{"formula": "FO4ScW", "sg": "P-1", "xc": "ML-r2SCAN meta-GGA", "electron effective mass [m_e]": 2.26}
{"formula": "F2O3Si2", "sg": "P-1", "xc": "ML-HSE06 hybrid DFT", "estimated electronic band gap [eV]": 7.89}
{"formula": "C2TiZn2 (10-11) surface", "sg": "R-3m", "xc": "an ML model of the study of adsorption in HSE06 (starting from r2SCAN's structures)", "adsorption energy E_ads of H at the HSE06 level [eV]": -0.69}
{"formula": "(ZrO2)0.486(SiO2)0.409(Ta2O5)0.105 glass", "xc": "ML-r2SCAN meta-GGA", "remark": "a learned potential made the glass", "DC dielectric constant": 12.5}